# Estimates from a network trained on simulations for known or invented materials (not first-principles results)

Within ML-hybrid DFT (HSE06), SrCdSe2 [C2/c, no. 15] is found to have a predicted band gap of 2.43 eV.
The (211) surface of Hg2RuBr8 [P-1, no. 2] was studied in ML-r2SCAN+rVV10, where its ionization potential equals 6.42 eV.
the Ba3Hf/amorphous SiO2 interface was studied in ML-DFT (r2SCAN) (remark: a learned potential made the glass; this method failed a lab check), where its effective work function equals 2.81 eV.
Within ML-r2SCAN+rVV10, Cmcm HfTe5(010) on R-3 CrBr3(0001) (remark: this method failed a lab check) is found to have a work of separation of 0.21 J/m².
C2H6Cd3I6P2O2 [Pnnm, no. 58] was studied in ML-r2SCAN+rVV10, where its mean electron effective mass equals 0.90 electron masses.
Within ML-DFT (r2SCAN), amorphous SiO2/HfO2 with a mixed-oxide dipole layer (50% Pm, 50% V, 3.6×10¹⁴ cations/cm²) (remark: a learned potential made the glass; this method failed a lab check; the HfO2 is largely crystalline) is found to have a threshold shift of -0.316 V.
Within ML-r2SCAN+rVV10, Zn (0001) deposited on Ni2Si (210) (remark: this method failed a lab check) is found to have a work of separation of 2.22 J/m².
Within ML-DFT (r2SCAN), Mn7Cd14SiP15 [P1, no. 1] is found to have an electronic permittivity by r2SCAN of 13.8.
TaAl3 deposited on SiGe (001) was studied in ML-r2SCAN with HSE06 band edges (remark: this method failed a lab check), where its electron barrier equals 0.55 eV.
Within ML-DFT (r2SCAN), VH2As3O9 [P-1] is found to have a mean electron effective mass of 12.0 electron masses.
non-crystalline aluminum-tellurium-sulfur (45 at.% Al, 48 at.% Te and 7 at.% S) was studied in ML-r2SCAN+rVV10 (remark: a learned potential made the glass), where its Young's modulus equals 35.7 GPa.
Within ML-DFT (r2SCAN), Cu/Si site exchange in La3Cu2Si3 [Cmcm, no. 63] (charge: 0) is found to have an energy to exchange two nearby atoms of 0.65 eV.
non-crystalline antimony-tellurium-selenium (18 at.% Sb, 11 at.% Te and 71 at.% Se) was studied in ML-r2SCAN+D3 (remark: a learned potential made the glass), where its formation energy equals -0.02 eV/atom.
Within ML-DFT (r2SCAN), Co2Si on Si(110), with segregated Zr is found to have an interface energy of 0.14 J/m².
amorphous W62Si38 oxide was studied in ML-r2SCAN+rVV10 (remark: a learned potential made the glass), where its density equals 4.40 g/cm³.
Within ML-DFT (r2SCAN), the (101) surface of potassium pentafluorotellurate(IV) (KTeF5) [P4/nmm, no. 129] is found to have an ionization potential of 7.58 eV.
Within ML-r2SCAN+rVV10 with HSE06 band edges, the tetragonal CuGaTe2 (110)/cubic Si (111) heterojunction is found to have a valence offset (film less substrate) of -0.10 eV.
The (110) surface of LaZnSbO [P4/nmm] (from the bulk band edges) was studied in ML-DFT (r2SCAN), where its ionization potential equals 3.46 eV.
Within ML-hybrid DFT (HSE06), Zr3Mn2Re2W3O24 [C2/m, no. 12] is found to have a predicted band gap of 2.48 eV.
the crystalline PtN/amorphous HfO2 interface, interfacial oxygen 4.5 nm⁻² was studied in ML-DFT (r2SCAN) (remark: a learned potential made the glass), where its unrelaxed work of separation equals 2.82 J/m².
Within ML-r2SCAN+rVV10, a film of cubic YH2 (111) on tetragonal ThOTe (001) (remark: this method failed a lab check) is found to have a work of separation of 0.78 J/m².
Ca2VO(AsO4)2 [Cc, no. 9] was studied in ML-DFT (r2SCAN), where its predicted band gap equals 1.06 eV.
K2AuCl4 [P4/mmm, no. 123] was studied in ML-r2SCAN+rVV10, where its hole mass equals 5.4 m_e.
Within ML-HSEsol, AlSi2C2N [R3m, no. 160] is found to have a predicted band gap of 3.08 eV.
non-crystalline Si23.1La11.8Ca8.7O24.3N32.2 was studied in ML-r2SCAN+rVV10 (remark: a learned potential made the glass), where its formation energy equals -2.20 eV/atom.
Within ML-r2SCAN+rVV10 with HSE06 band edges, monolayer MoSe2 on Pb(100) (remark: this method failed a lab check) is found to have an electron barrier of 0.52 eV.
Within ML-hybrid DFT (HSE06), a vacant As site in Zn2SnGeAs4 [I-4, no. 82] (remark: further charges may be stable) is found to have a transition level above valence band (+1/0) of 0.33 eV.
C14H13NO4 [Pc, no. 7] was studied in ML-DFT (r2SCAN) (remark: without LO-TO splitting), where its highest zone-center phonon frequency equals 3247 cm⁻¹.
Within ML-DFT (r2SCAN), Mg-doped Cu at 650 K is found to have a free energy of segregation to grain boundaries of -0.46 eV.
Within ML-DFT (r2SCAN), the (111) surface of PrB2O4Cl [P-1, no. 2] is found to have a surface energy of 0.54 J/m².
the SrSn0.5Hf0.5O3/KSb0.25Ta0.75O3 heterojunction, pseudomorphic on SrTiO3(001) was studied in an ML model of a dielectric-dependent hybrid + SOC (remark: this method failed a lab check), where its electron barrier from the first layer into the second equals -2.63 eV.
Within ML-r2SCAN+rVV10, Pnma Ni2Ge(001) on Pmn21 Cu2ZnSiS4(110) (remark: this method failed a lab check) is found to have a work of separation of 1.32 J/m².